Calculated results with some random noise added

Crystal  Symmetry  System  Method  Remark  Result
monoclinic HfO2  P21/c  N_O-V_O complex  approximate HSE06  the host may rearrange around N_O–v_O(+7); N_O–v_O(+7) may not be converged; N_O–v_O(+6) may not be converged  energy of the +7/+6 transition above the valence band top -0.05 eV
4H-SiC  -  Cl on C's site  approximate HSE06  -  (+1/0) level measured from the valence band maximum 1.76 eV
diamond  -  complex of the Mg_C substitutional defect and the C interstitial at nearest-neighbour separation  approximate HSE06  -  pair binding energy at total charge -2 2.71 eV
ZrO2  P21/c  N_O–V_O complex carrying total charge +1, monoclinic  approximate r2SCAN  -  migration energy (within the (1 0 0) plane) 2.35 eV